Surrogate-model predictions for materials that may not exist (not calculations):

When the ClF3RbSb (001) surface in Pbca is calculated with ML-r2SCAN, the surface energy σ is 0.14 J/m2.
When Be2MgSe3 in P41 is calculated with ML-HSE06, the predicted VBM–CBM gap is 3.88 eV.
We ran ML-r2SCAN on PtRa3Se4 in I4/mmm and found that its electron effective mass m* is 0.59 m_e.
When Tl/a-HfSiO4 is calculated with ML-r2SCAN (remark: a learned potential made the glass), the unrelaxed interfacial separation energy per unit area is 0.23 J/m2.
We ran ML-r2SCAN on amorphous Fe48Ni43Lu9 (remark: a learned potential made the glass) and found that its ρ is 8.93 g/cc.
When V_N in InLaN2 in P3m1 is calculated with ML-r²SCAN with HSE06 band edges (remark: further charges may be stable), the acceptor ionization energy (0/−1) is 1.87 eV.
We ran ML-r2SCAN on Cu2SeTe in R3m and found that its B0 is 67 GPa.
We ran ML-r2SCAN on B16OsV15 in P-4m2 and found that its predicted VBM–CBM gap is 0.00 eV.
When Ti5Sn3 on β-Ga2O3(100) is calculated with ML-r²SCAN with HSE06 band edges (remark: this method failed a lab check), the n-type Schottky barrier height is 0.13 eV.
We ran an ML model of a dielectric-dependent hybrid + spin-orbit coupling on K0.5Ag0.5TaO3/BaTi0.75Ge0.25O3 on La0.5Bi0.5GaO3(001) (remark: this method failed a lab check) and found that its valence-band edge of the first layer above that of the second layer is 0.11 eV.
When a-GeTe (atomic ratio Ge:Te = 11:89) is calculated with ML-HSE06 (remark: a learned potential made the glass), the predicted gap without tail states is 1.17 eV.
We ran ML-r2SCAN on MgPt2Sc in Cmmm and found that its ΔEf is -1.10 eV atom⁻¹.